Update: intermetallic LuGa₈Fe₄ ML-estimated second-order elastic constant C44 is 49.7 GPa.